ML-r2SCAN shifted to the HSE06 gap predicts that rhombohedral sodium yttrium sulfide [R-3m] has a n_⊥c (λ = 589 nm) of 2.3. ML-r2SCAN predicts that tetragonal Nb₁₂V₄Zn₄Fe₁₅Ru₅ [P4/mmm] has a position of the lowest plasmon resonance of 15 eV. ML-r2SCAN+rVV10 shifted to the HSE06 gap gives monoclinic KNaZrBr₆ [C2/m] an optical anisotropy Δn in the long-wavelength limit of 0.011. ML-r2SCAN+U predicts that triclinic MgZrSc₄TiFeO₁₂ [P-1] has a stiffness coefficient c66 of 80 GPa. ML-r2SCAN predicts that Sr6IrPt5 [C2/m] has an intensity reflection coefficient at 650 nm of 50 %. ML-r2SCAN predicts that Ca4TlAgP4O16 [P-1] has an electron-polaron mass m_pol of 2.3 m0. ML-r2SCAN gives orthorhombic MgAu₂Ti₃ [Immm] a Q_LSP (−ε′/ε″) at 633 nm of 0.1. ML-r2SCAN gives Cs6Y10Co9Ag2S28 [Cmm2] (at 300 K) a median group speed of heat-conducting phonon modes of 1.9 km s⁻¹. ML-r2SCAN shifted to the HSE06 gap predicts that trigonal NaRaGaF₆ [P312] has a RI (long-wavelength limit) of 1.42. ML-r2SCAN gives MgCdSeS [P1] a band gap E_g neglecting spin-orbit coupling (r2SCAN) of 2.3 eV. ML-r2SCAN+rVV10 predicts that triclinic C₂₆H₄₆Si₂ [P-1] has a stiffness coefficient c11 of 21 GPa. ML-r2SCAN predicts that tetragonal AcMg₉Ag₂ [I4₁/amd] has a crystal density of 4.0 g/cm3. ML-r2SCAN+rVV10 predicts that orthorhombic Sr₃TlBi₁₅P(010) [Pmm2] has a directionally averaged tensile surface stress of 0.3 N/m. ML-r2SCAN with HSE06's shift gives amorphous Te₀.₇₈Al₀.₂₂O₁.₃₉₈N₀.₃₂₈ (remark: a learned potential made the glass; this method failed a lab check) an index of refraction at 633 nm of 2.16. ML-r2SCAN gives tetragonal BaTh₂Cu₂N₃ [I4/mmm] an atomization energy per atom of 5.6 eV/atom. ML-r2SCAN predicts that cubic ZrAl₇ [Fm-3m] has an ε_2^inter(1 eV) of 66. ML-r2SCAN predicts that orthorhombic PdNbZn [Amm2] has a formation enthalpy with spin-orbit coupling of -0.3 eV/atom. ML-r2SCAN predicts that tetragonal Nb₂Zn₃Ir₉W₄ [P4/mmm] has a worst-axis ρ_0λ of 14 ×10⁻¹⁶ Ω m². ML-HSE06 predicts that monoclinic NaYMgWO₆ [P2₁] has a below-gap reflectance of 0.10. ML-r2SCAN gives HfZr13Nb2Mo11 [Cmmm] a DOS at E_F with SOC of 1.2 per eV per atom. ML-r2SCAN predicts that KCa(CO3)F [P-6m2] has a maximum harvesting FOM (e_31,f)²/(ε_0ε_r) of 1.3 GPa. ML-r2SCAN predicts that hexagonal AgZn₃ [P6₃/mmc] has a ħω_p (intraband, unscreened) of 8.7 eV. ML-HSE06+SOC predicts that the InₓGa₁₋ₓAs (x = 0.8125)/Al₀.₇₅Ga₀.₂₅P₀.₃₁₂₅Sb₀.₆₈₇₅ heterojunction on a (001) InAs substrate has an estimated bandgap of the first layer of 0.28 eV. ML-HSE06 gives orthorhombic CsInH₄ [Pnma] an electronic polarisability of 11 Å³ per formula unit.